Machine-learning estimates, not calculations

Compound, Symmetry, Case, Functional, Remark, Result
HfZrO4, Pc, "Be on Hf's site next to C on Zr's site, an ordered alloy", estimated HSE06, shallow levels aren't counted, +2/+1 thermodynamic level below the CBM 4.76 eV
wurtzite AlN, -, O on N's site next to interstitial Ni, surrogate HSE06, shallow levels aren't counted, ε(+3/+2) above the valence band maximum 0.28 eV
h-BN, P63/mmc, nearest-neighbor pair of a Cu atom occupying a B site and As on the N site, surrogate HSE06, -, association energy for As_N(+1) + Cu_B(0) → As_N–Cu_B(+1) 3.86 eV
4H-SiC, -, nearest-neighbour pair of substitutional Au on the C site and one Be atom in place of a host Si atom, ML-HSE06, -, binding energy for E_F pinned at the conduction band's bottom -0.67 eV
MgO, Fm-3m, Y on the Mg sublattice next to Ga on the Mg sublattice, ML-HSE06, -, "complex binding energy, Ga_Mg(-1) + Y_Mg(+1) → Ga_Mg–Y_Mg(0) 0.74 eV"
α-quartz SiO2, -, 1NN complex of an interstitial Cu atom with the Sr_Si substitutional defect, ML-HSE06, shallow levels aren't counted, E(0/-1) − E_VBM 2.92 eV
cubic Y2O3, Ia-3, Cd atom occupying an Y site paired with a Mn atom at an interstitial site, ML-estimated HSE06, shallow levels aren't counted, -2/-3 charge-state transition energy above the VBM 5.54 eV
monoclinic HfO2, -, interstitial N beside interstitial Cu, estimated HSE06, shallow levels aren't counted, ε(0/-2) above the valence band maximum 3.47 eV
orthorhombic Si2N2O, -, nearest-neighbour pair of Fe at a site normally held by Si and Li at a site normally held by Si, ML-estimated HSE06, shallow levels aren't counted, transition level for 0/-1 relative to the VBM 1.29 eV
litharge-type SnO, -, La_Sn-Y_Sn pair, surrogate HSE06, -, binding energy evaluated at the valence band's top -0.15 eV
Ga2O3, -, "H(i)(-1), β-phase", surrogate r2SCAN, -, kinetic barrier to long-range diffusion 0.95 eV
InGaZnO4, P2/m, "interstitial Fe diffusion, ordered crystalline, charge 0", ML-HSE06, -, migration enthalpy 0.44 eV
zinc-blende ZnS, F-43m, Si at a site normally held by Zn and Na occupying one Zn site side by side, surrogate HSE06, shallow levels aren't counted, +1/-1 level below the conduction band minimum 0.54 eV
ZrO2, -, "Sn in interstitial configuration [+2], tetragonal", ML-HSE06, -, migration barrier 1.79 eV
"In0.5Ga0.5As, with In and Ga in alternate (001) planes (the real alloy is mostly random)", -, vacant Ga site beside Zr substituting for Ga, ML-HSE06, -, charge-conserving binding energy for Zr_Ga(+1) + v_Ga(-2) → Zr_Ga–v_Ga(-1) 0.75 eV
sapphire (Al2O3), -, substitutional Cd on the Al site immediately neighbouring substitutional Ca on the Al site, estimated HSE06, -, binding energy evaluated at mid-gap -0.43 eV